ML estimates for real and hypothetical materials.

Zn(0001) on Nb2O5(110) (B-type pentoxide structure) by ML-r²SCAN+rVV10 with HSE06 band edges -> electron barrier 0.9 eV
Ce(001)/LaScO$_{3}$(001) stack by ML-r²SCAN+rVV10 with HSE06 band edges -> electron barrier 1.3 eV
Cu(001)/B$_{2}$O$_{3}$(01$\bar{1}$1) stack by ML-r²SCAN+rVV10 with HSE06 band edges -> electron barrier 3.0 eV
CoAl(110)/CaF$_{2}$(110) stack by ML-r²SCAN+rVV10 with HSE06 band edges -> electron barrier 3.8 eV
CuAu(101)/rutile-type SiO$_{2}$(110) stack by ML-r²SCAN+rVV10 with HSE06 band edges -> electron barrier 3.5 eV
NiAl(110) on ZnO(10−10) (wurtzite structure) by ML-r²SCAN+rVV10 with HSE06 band edges -> electron barrier -0.1 eV
La(001)/Ca-ended CaZrO$_{3}$(010) stack by ML-r²SCAN+rVV10 with HSE06 band edges -> electron barrier 0.7 eV
Bi(0001)/YVO$_{4}$(100) stack by ML-r²SCAN+rVV10 with HSE06 band edges -> electron barrier 0.3 eV
Tl(0001)/layered boron nitride-type BN(0001) stack by ML-r²SCAN+rVV10 with HSE06 band edges -> electron barrier 2.3 eV
W(110)/Sn-ended CaSnO$_{3}$(010) stack by ML-r²SCAN+rVV10 with HSE06 band edges -> electron barrier 0.8 eV
TiN(001)/baddeleyite-type ZrO$_{2}$($\bar{1}$11) stack by ML-r²SCAN+rVV10 with HSE06 band edges -> electron barrier 0.9 eV
Sb(0001)/Zr-ended SrZrO$_{3}$(010) stack by ML-r²SCAN+rVV10 with HSE06 band edges -> electron barrier 2.9 eV
Pd(001) on BN(110) (zinc blende structure) by ML-r²SCAN+rVV10 with HSE06 band edges -> electron barrier 3.2 eV
Pt3Sn(111) on Sr-ended SrZrO3(101) (orthorhombic perovskite structure) by ML-r²SCAN+rVV10 with HSE06 band edges -> electron barrier 2.3 eV
Ga(010)/Li$_{2}$CO$_{3}$(001) stack by ML-r²SCAN+rVV10 with HSE06 band edges -> electron barrier 4.3 eV
Cr(110)/CdF$_{2}$(111) stack by ML-r²SCAN+rVV10 with HSE06 band edges -> electron barrier 0.2 eV
Sn(100)/WO$_{3}$($\bar{1}$01) stack by ML-r²SCAN+rVV10 with HSE06 band edges -> electron barrier 0.0 eV
Be(0001)/α-cristobalite-type SiO$_{2}$(111) stack by ML-r²SCAN+rVV10 with HSE06 band edges -> electron barrier 5.0 eV
CuZn(110)/SnO$_{2}$(100) stack by ML-r²SCAN+rVV10 with HSE06 band edges -> electron barrier -0.4 eV
RuAl(110)/SnO$_{2}$(110) stack by ML-r²SCAN+rVV10 with HSE06 band edges -> electron barrier -0.2 eV
Cr(110)/Li$_{2}$O(110) stack by ML-r²SCAN+rVV10 with HSE06 band edges -> electron barrier 2.8 eV
W(110) on SnO(001) (litharge structure) by ML-r²SCAN+rVV10 with HSE06 band edges -> electron barrier -0.1 eV
Al$_{3}$Sc(111)/InTaO$_{4}$(010) stack by ML-r²SCAN+rVV10 with HSE06 band edges -> electron barrier 1.2 eV
Ag(111)/InTaO$_{4}$($\bar{1}$11) stack by ML-r²SCAN+rVV10 with HSE06 band edges -> electron barrier 2.2 eV
Cu(111)/KBr(110) stack by ML-r²SCAN+rVV10 with HSE06 band edges -> electron barrier 2.3 eV
Cu$_{3}$Au(111)/Cu$_{2}$O(111) stack by ML-r²SCAN+rVV10 with HSE06 band edges -> electron barrier 1.0 eV
Re(0001)/Li$_{2}$SiO$_{3}$(100) stack by ML-r²SCAN+rVV10 with HSE06 band edges -> electron barrier 3.1 eV
NiAl(110)/CdF$_{2}$(111) stack by ML-r²SCAN+rVV10 with HSE06 band edges -> electron barrier 0.2 eV
Pb(111)/SrF$_{2}$(110) stack by ML-r²SCAN+rVV10 with HSE06 band edges -> electron barrier 3.9 eV
TiAl(101)/ZnWO$_{4}$(010) stack by ML-r²SCAN+rVV10 with HSE06 band edges -> electron barrier 0.4 eV
Ag(111)/BaWO$_{4}$(001) stack by ML-r²SCAN+rVV10 with HSE06 band edges -> electron barrier 2.2 eV
Ni(001)/diamond-type C(001) stack by ML-r²SCAN+rVV10 with HSE06 band edges -> electron barrier 4.4 eV